1. tetragonal Sr2Ag2NiO2Se2 in I4/mmm, diffusion of interstitial silver, ion charge: 1, path: the easiest: ML-r2SCAN on a learned potential's paths migration barrier 0.0 eV